Sb₃O exhibits an ML-estimated enthalpy of formation ΔH_f of -0.43 eV atom⁻¹. Sb₁.₇Y₀.₃Se₃ exhibits an ML-estimated ionisation energy of 5.9 eV.